These calculated values have been blurred a little, so none is exact

Crystal, System, Theory, Remark, ε(−2/0) − Ev [eV]
monoclinic hafnia, Ca–Si defect pair (Ca_{Hf}–Si_{Hf}), approximate DFT-HSE06, the host may rearrange around Ca_Hf–Si_Hf(0), 1.34